{"compound": "glassy WAlOxNy (W:Al = 87:13, O:N = 7:93)", "method": "ML-r²SCAN with HSE06's shift", "remark": "a learned potential made the glass; this method failed a lab check", "estimated Tauc gap [eV]": 2.76}
{"compound": "glassy Ge₀.₁₃Si₀.₄₃S₀.₄₄", "method": "ML-r²SCAN with HSE06's shift", "remark": "a learned potential made the glass; this method failed a lab check", "estimated Tauc gap [eV]": 1.69}
{"compound": "glassy Mg₀.₂₅Ge₀.₃₉Si₀.₃₆", "method": "ML-r²SCAN with HSE06's shift", "remark": "a learned potential made the glass; this method failed a lab check", "estimated Tauc gap [eV]": 1.19}
{"compound": "amorphous Mg51Si49 oxynitride with 53% N", "method": "ML-r²SCAN with HSE06's shift", "remark": "a learned potential made the glass; this method failed a lab check", "estimated Tauc gap [eV]": 4.47}
{"compound": "glassy NaAlOxNy (Na:Al = 92:8, O:N = 50:50)", "method": "ML-r²SCAN with HSE06's shift", "remark": "a learned potential made the glass; this method failed a lab check", "estimated Tauc gap [eV]": 2.12}
{"compound": "glassy Ti₀.₆₁Li₀.₂₃Al₀.₁₆O₁.₅₇₅", "method": "ML-r²SCAN with HSE06's shift", "remark": "a learned potential made the glass; this method failed a lab check", "estimated Tauc gap [eV]": 4.21}
{"compound": "amorphous Si57Nb25W18 oxide", "method": "ML-r²SCAN with HSE06's shift", "remark": "a learned potential made the glass; this method failed a lab check", "estimated Tauc gap [eV]": 4.41}
{"compound": "glassy Ge₀.₁₁Sb₀.₄₄Se₀.₄₅", "method": "ML-r²SCAN with HSE06's shift", "remark": "a learned potential made the glass; this method failed a lab check", "estimated Tauc gap [eV]": 0.73}
{"compound": "glassy Ga₀.₁₂Sb₀.₄₁Te₀.₄₇", "method": "ML-r²SCAN with HSE06's shift", "remark": "a learned potential made the glass; this method failed a lab check", "estimated Tauc gap [eV]": 0.54}
{"compound": "amorphous Zr48Y26Hf22Nb4 oxide", "method": "ML-r²SCAN with HSE06's shift", "remark": "a learned potential made the glass; this method failed a lab check", "estimated Tauc gap [eV]": 4.85}
{"compound": "amorphous Nb65La17Zn18 oxide", "method": "ML-r²SCAN with HSE06's shift", "remark": "a learned potential made the glass; this method failed a lab check", "estimated Tauc gap [eV]": 4.31}
{"compound": "amorphous As15In22Se63", "method": "ML-r²SCAN with HSE06's shift", "remark": "a learned potential made the glass; this method failed a lab check", "estimated Tauc gap [eV]": 1.48}
{"compound": "amorphous Si46Al38P16 oxide", "method": "ML-r²SCAN with HSE06's shift", "remark": "a learned potential made the glass; this method failed a lab check", "estimated Tauc gap [eV]": 6.82}
{"compound": "amorphous P86Lu14 oxide", "method": "ML-r²SCAN with HSE06's shift", "remark": "a learned potential made the glass; this method failed a lab check", "estimated Tauc gap [eV]": 7.34}
{"compound": "amorphous Ge22Sb3Te67S8", "method": "ML-r²SCAN with HSE06's shift", "remark": "a learned potential made the glass; this method failed a lab check", "estimated Tauc gap [eV]": 0.63}
{"compound": "glassy Ga₀.₀₉As₀.₁₆Se₀.₇₅", "method": "ML-r²SCAN with HSE06's shift", "remark": "a learned potential made the glass; this method failed a lab check", "estimated Tauc gap [eV]": 1.42}